Within ML-r2SCAN+U, IrGaCs2O4 (P21, monoclinic) is found to have an energy difference from the first conduction band to the next with the same spin of 0.0 eV.
Within ML-r2SCAN+U, CuMo3O16P3 (P-1, triclinic) is found to have an energy difference from the first conduction band to the next with the same spin of 0.0 eV.
CuNa2F6 (Pnnm, orthorhombic) was studied in ML-r2SCAN meta-GGA, where its energy difference from the first conduction band to the next with the same spin equals 0.0 eV.
Within ML-r2SCAN+U+rVV10, K2CoI4 (I-42m) is found to have an energy difference from the first conduction band to the next with the same spin of 0.0 eV.
CoMnIn(PO4)3 (Pm) was studied in ML-r2SCAN+U, where its energy difference from the first conduction band to the next with the same spin equals 0.1 eV.
Within ML-r2SCAN+U, Mo8Ni2Re2Li3O29 (P-1, triclinic) is found to have an energy difference from the first conduction band to the next with the same spin of 0.0 eV.
Within ML-r2SCAN meta-GGA, Cs5OsO6 (C2/m) is found to have an energy difference from the first conduction band to the next with the same spin of 0.1 eV.
Within ML-r2SCAN meta-GGA, CoGaSO5 (C2221, orthorhombic) is found to have an energy difference from the first conduction band to the next with the same spin of 0.0 eV.
SrFe2Ta2P6O24 (R3, rhombohedral) was studied in ML-r2SCAN+U, where its energy difference from the first conduction band to the next with the same spin equals 0.0 eV.
Within ML-r2SCAN+U, W4VRbO12 (C2/c, monoclinic) is found to have an energy difference from the first conduction band to the next with the same spin of 0.0 eV.
Within ML-r2SCAN+U, RhCoCa3O6 (R-3c, rhombohedral) is found to have an energy difference from the first conduction band to the next with the same spin of 0.0 eV.
Within ML-r2SCAN+U, Bi2Cu4SbAsO12 (P1, triclinic) is found to have an energy difference from the first conduction band to the next with the same spin of 0.1 eV.